# Approximate values from a learned model for real and hypothetical materials (not first-principles results)

ML-DFT-r2SCAN run on Ag3LiP2O7 (C222_1, #20) finished: ε_s = 9.1